Estimated by a model fitted to DFT

With ML-DFT-HSE06, we obtain for Ta substituting for Hf adjacent to Sc substituting for Hf in o-HfO₂ [Pca2₁] a binding energy (positive if they attract) (Sc_Hf(-1) + Ta_Hf(-1) → Sc_Hf–Ta_Hf(-2)) of -0.11 eV.

Calculations on N at an interstitial site adjacent to Si substituting for W in 2H-WSe₂ with estimated DFT-HSE06 yield a binding energy (positive if they attract) (between neutral defects) of 2.08 eV.

Calculations on C on Si's site next to Re on Si's site in beta-Si3N4 [P63/m] with estimated DFT-HSE06 yield a binding energy (positive if they attract) (C_Si(-2) + Re_Si(-2) → C_Si–Re_Si(-4)) of 0.5 eV.

Calculations on Bi migration by the interstitial mechanism in ZrO2 [P21/c] (monoclinic, charge +5) with ML-estimated DFT-r2SCAN yield a migration barrier of 2.29 eV.

Calculations on Na at an interstitial site adjacent to Cu substituting for Al in B3 AlAs with estimated DFT-HSE06 yield a binding energy (positive if they attract) (Fermi level at the valence band's top) of 0.27 eV.

Calculations on Fe substituting for Ti adjacent to Cl substituting for O in antiferrodistortive TiSrO₃ with ML-estimated DFT-HSE06 (remark: shallow levels aren't counted) yield a transition level above valence band (0/-1) of 2.98 eV.

With surrogate DFT-HSE06, we obtain for P substituting for Ge adjacent to Mn substituting for Si in zinc-blende SiGe (ordered mixed crystal) a binding energy (positive if they attract) (Mn_Si(-1) + P_Ge(+1) → Mn_Si–P_Ge(0)) of 0.9 eV.

With surrogate DFT-HSE06, we obtain for Se substituting for C adjacent to B substituting for C in 3C-SiC [F4̄3m] a binding energy (positive if they attract) (between neutral defects) of 2.53 eV.